Estimates, from a fitted model

Each compound, then its ML-estimated volume per atom [Å³/atom]
Ba2YNiO6 (P2_1/c) 14.21
OMg2 12.89
Ti2HgH2O6 11.03
C6H5LaO8 10.45
ScGa2Ir 16.24
Sn(V3O4)2 10.79
NdGaPd 20.7
Sr5Ru2ClO9 15.74